Predictions of a model fitted to DFT for real and hypothetical materials:

Al2S3 (dialuminum trisulfide) [R-3c, #167], (01-12) slab
functional: ML-RPBE
E_ad of C using RPBE: 4.5 eV

CaTbAl2 [P4/mmm, #123], (100) slab
functional: an ML model of the study of adsorption in HSE06 (starting from r²SCAN's structures)
energy of oxygen adsorption with the Heyd–Scuseria–Ernzerhof (HSE06) functional: -2.6 eV

Mn3CoP2 [Pmc21], (012) surface
functional: an ML model of the study of adsorption in HSE06 (starting from r²SCAN's structures)
energy of hydrogen adsorption with the Heyd–Scuseria–Ernzerhof (HSE06) functional: -0.8 eV

ordered NiAl0.5Ga0.5 [Fm-3m, #225], (110) slab
functional: ML-r2SCAN
E_ads(O) from r2SCAN: -0.5 eV

Y7Ir6 [I4/mmm, #139], (103) slab
functional: ML-RPBE
E_ad of S using RPBE: -3.0 eV

Zr6FeAg2 [P-62m, #189], (21-31) slab
functional: ML-RPBE
E_ad of O using RPBE: -3.1 eV

Y2TiMnSi2 [P-4m2], (110) surface
functional: ML-r2SCAN
E_ads(N) from r2SCAN: -2.3 eV

KI5 [Cmcm, #63], (001) slab
functional: an ML model of the study of adsorption in HSE06+D4 (starting from r²SCAN+rVV10's structures)
CO adsorption energy (HSE06+D4): -0.2 eV

AlTi3C3N [R3m], (01-18) surface
functional: ML-r2SCAN
E_ads(H) from r2SCAN: -0.9 eV

NaMg14Ni4TcO20 [P21/m], (001) surface
functional: an ML model of the study of adsorption in HSE06+D4 (starting from r²SCAN's structures)
H2O adsorption energy (HSE06+D4): -0.8 eV

Bi3InO6 [Cmc21], (100) surface
functional: ML-r2SCAN
E_ads(Cl) from r2SCAN: 0.2 eV

Hf3Se2 [I4/mmm], (001) surface
functional: ML-RPBE
E_ad of O using RPBE: 1.6 eV

Mn4Rh3La [I4/mmm, #139], (114) slab
functional: an ML model of the study of adsorption in HSE06+D4 (starting from r²SCAN's structures)
OH adsorption energy (HSE06+D4): -1.5 eV

AlSe [P63mc], (11-20) surface
functional: an ML model of the study of adsorption in HSE06+D4 (starting from r²SCAN's structures)
CO adsorption energy (HSE06+D4): -0.7 eV

Hf6Al6N [Fd-3m, #227], (110) slab
functional: ML-r2SCAN
E_ads(H) from r2SCAN: -1.3 eV

La2Al3 [P-62m], (10-10) surface
functional: ML-r2SCAN
E_ads of CO (r2SCAN): -2.0 eV

NiTiW3O12 [P213, #198], (100) slab
functional: ML-RPBE
E_ad of Cl using RPBE: 0.5 eV

Cu2BeSnTe4 [I-42m, #121], (001) slab
functional: an ML model of the study of adsorption in HSE06+D4 (starting from r²SCAN's structures)
adsorption energy of oxygen from HSE06 with the D4 dispersion correction: 1.2 eV

Hf3W2 [P42/mnm, #136], (221) slab
functional: ML-RPBE
E_ad of H using RPBE: -1.0 eV

Ce2SiTe [R-3m], (10-14) surface
functional: an ML model of the study of adsorption in HSE06 (starting from r²SCAN+rVV10's structures)
energy of sulfur adsorption with the Heyd–Scuseria–Ernzerhof (HSE06) functional: -2.2 eV

InCu4Te7 [P-3m1], (0001) surface
functional: ML-RPBE
E_ads of COOH (RPBE): 0.3 eV

Zn3GaO4 [I-42m, #121], (112) slab
functional: ML-RPBE
E_ad of N using RPBE: 1.1 eV

Ba2RhC2 [P-3m1, #164], (10-10) slab
functional: an ML model of the study of adsorption in HSE06+D4 (starting from r²SCAN's structures)
CO adsorption energy (HSE06+D4): -1.6 eV

Mg12Sc8N5 [I4/mmm], (100) surface
functional: ML-r2SCAN
E_ads(H) from r2SCAN: -0.9 eV